Estimated by a model fitted to DFT

Task: estimate the ML-predicted r2SCAN result for C-vacancy-assisted migration of C-site S in 4H-SiC (P63mc, hexagonal) (charge state -2).
Answer: migration barrier 3.78 eV